At the ML-r2SCAN+rVV10 level, orthorhombic LaRhO3(001)/tetragonal CoF2(100) (remark: this method failed a lab check) shows a work of separation of 2.1 J/m². At the ML-r2SCAN+rVV10 level, R-3m YOF(0001) on F-43m SiC(110) (remark: this method failed a lab check) shows a work of separation of 1.1 J/m². At the ML-r2SCAN+rVV10 level, tetragonal Sn(101)/cubic Na2Se(111) (remark: this method failed a lab check) shows a work of separation of 0.4 J/m². At the ML-r2SCAN+rVV10 level, orthorhombic BaZnOS(010)/rhombohedral Ge4As2Te7(0001) (remark: this method failed a lab check) shows a work of separation of 0.3 J/m². At the ML-r2SCAN+rVV10 level, TiSi2(111) [Fddd]/cubic HfN(100) (remark: this method failed a lab check) shows a work of separation of 2.0 J/m². According to ML-r2SCAN+rVV10, monoclinic CaGa4O7(100)/monoclinic Ag2SiS3(001) (remark: this method failed a lab check) has a work of separation of 0.9 J/m². According to ML-r2SCAN+rVV10, cubic Au(100)/rhombohedral LaAlO3(01-12) (remark: this method failed a lab check) has a work of separation of 1.1 J/m². According to ML-r2SCAN+rVV10, cubic TiRu(100)/monoclinic Al2Ge2O7(100) (remark: this method failed a lab check) has a work of separation of 3.0 J/m². According to ML-r2SCAN+rVV10, Fm-3m ScS(100) on Pna21 MgSiN2(010) (remark: this method failed a lab check) has a work of separation of 1.3 J/m². According to ML-r2SCAN+rVV10, hexagonal ZrTe(10-10)/hexagonal WN(10-10) (remark: this method failed a lab check) has a work of separation of 0.5 J/m². According to ML-r2SCAN+rVV10, Im-3m Cr(100) on Pnma LaBO3(011) (remark: this method failed a lab check) has a work of separation of 0.9 J/m². At the ML-r2SCAN+rVV10 level, Fm-3m Ar(111) on Fm-3m KBr(100) (remark: this method failed a lab check) shows a work of separation of 0.1 J/m². At the ML-r2SCAN+rVV10 level, orthorhombic CuTe(001)/cubic BaSnO3(110), fit 3 (remark: this method failed a lab check) shows a work of separation of 0.3 J/m². According to ML-r2SCAN+rVV10, monoclinic La2SiO5(100)/orthorhombic Si2N2O(110) (remark: this method failed a lab check) has a work of separation of 1.9 J/m². According to ML-r2SCAN+rVV10, hexagonal BeO(10-10)/TiO2(100) [P42/mnm], fit 3 (remark: this method failed a lab check) has a work of separation of 0.8 J/m². At the ML-r2SCAN+rVV10 level, hexagonal BaAg5(0001)/cubic HgF2(111), fit 2 (remark: this method failed a lab check) shows a work of separation of 2.1 J/m².